PdCu₃ contact to InGaAs₂(001) by ML-r2SCAN meta-GGA => interface energy 0.71 J/m²
PbBaF₆ (No. 12) by ML-HSE06 hybrid DFT => electronic permittivity 2.50
BPd₃SF₁₉ (No. 58) by ML-r2SCAN+rVV10 => mean electron effective mass 9.5 m_e
LaS₂(001) (No. 12), from the bulk band edges by ML-r2SCAN+rVV10 => ionization energy 5.47 eV
CH₂HgN₅ (No. 14), neutral carbon vacancy defect, C-rich by ML-r2SCAN+rVV10 => formation energy 1.14 eV
Gd₂O₃/Ge₇Sn stack by ML-r2SCAN with hybrid band edges (remark: a learned potential made the glass; this method failed a lab check) => electron barrier 2.82 eV
Lu4Sn3PtI2O9 (Amm2) by ML-r2SCAN+rVV10 => shear modulus 38.0 GPa
TaN-terminated Ta₂N(101̄1)/Ir(111) interface by ML-r2SCAN+rVV10 (remark: this method failed a lab check) => work of separation 3.78 J/m²
melt-quenched amorphous La₀.₉₁Ti₀.₀₉O₁.₅₄ by ML-r2SCAN+rVV10 (remark: a learned potential made the glass) => density 6.08 g/cm³
ZrRu₂ contact to N-terminated diamond(001) by ML-r2SCAN meta-GGA => interface energy 2.38 J/m²
Rb3Mn2Cr4Bi2RuO24 (P-1) by ML-r2SCAN+U => mean electron effective mass 9.7 m_e
melt-quenched amorphous Se₀.₅₆As₀.₂₆Te₀.₁₈ by an ML model of a learned potential => density 4.54 g/cm³
amorphous Si49Sc33Al18 oxide by ML-r2SCAN meta-GGA (remark: a learned potential made the glass) => formation energy -3.19 eV/atom
Ir₇Ta (No. 187) by ML-r2SCAN meta-GGA => plasma frequency 5.45 eV
Mn₂GeSnS₄ (No. 121) by ML-r2SCAN meta-GGA => mean linear thermal expansion at 300 K 11.3 ppm/K
interface of KTaO₃ with PbSnO₃, coherently strained to (001)-oriented Ba₀.₅Pb₀.₅TiO₃ by an ML model of a dielectric-dependent hybrid with spin–orbit coupling (remark: this method failed a lab check) => hole barrier from the first layer into the second -0.63 eV
La solute in Ru at 700 K by ML-r2SCAN meta-GGA => free energy of segregation to grain boundaries -1.60 eV
Ca₂GeF₆(0001) (No. 150) by ML-r2SCAN meta-GGA => surface energy 0.33 J/m2
CaFeCo3Sn3C2O15 (P-1) by ML-HSE06 hybrid DFT => electronic permittivity 3.88
PON (No. 9) by ML-r2SCAN meta-GGA => hole mass 2.50 m_e
C49-type TiSi₂(010)/Re(0001) interface by ML-r2SCAN+rVV10 (remark: this method failed a lab check) => work of separation 4.30 J/m²
MoGeGa (No. 129) by ML-r2SCAN meta-GGA => formation energy -0.08 eV/atom
SnInPS (Pmn21), (111) surface by ML-r2SCAN+rVV10 => ionization energy 5.14 eV
NpCa₂CS₃O₄ (No. 167), sulfur interstitial by ML-r2SCAN with HSE06 band edges (remark: further charges may be stable) => transition level above valence band (0/-1) 2.07 eV
Na2NiHfO4 (C2/c) by ML-r2SCAN+U => bulk modulus 119 GPa
hexagonal InN(0001)A covered by orthorhombic RuAl₂(001) by ML-r2SCAN+rVV10 (remark: this method failed a lab check) => work of separation 2.87 J/m²
SnHoF₇ (No. 4) by ML-r2SCAN meta-GGA => mean electron effective mass 0.77 m_e
amorphous SiO2/HfO2 with an oxide layer of 75% In and 25% Lu by ML-r2SCAN meta-GGA (remark: a learned potential made the glass; this method failed a lab check; the HfO2 is largely crystalline) => threshold shift -0.159 V
monolayer SnS2 on Zn(0001) by ML-r2SCAN+rVV10 => unrelaxed work of separation 0.52 J/m²
Sc₆MgLi₆B₆Te₃O₃₂ (No. 2) by ML-r2SCAN meta-GGA => hole mass 9.3 m_e
orthorhombic TaIrTe₄(001) covered by cubic CoSi(100) by ML-r2SCAN+rVV10 (remark: this method failed a lab check) => work of separation 0.90 J/m²
Zr₂Pd₃Sb₂(0001) (No. 166) by ML-RPBE => work function 4.49 eV